Predictions of a model fitted to DFT for real and hypothetical materials

## Y10TiTe3N4O3 (Fm-3m)
ML-r2SCAN results
mean sound velocity vm: 3.78 km/s

## CuPd(110) on fluorite-structured CaF2(110)
ML-r2SCAN+rVV10 results
remark: this method failed a lab check
Young–Dupré contact angle: 133 degrees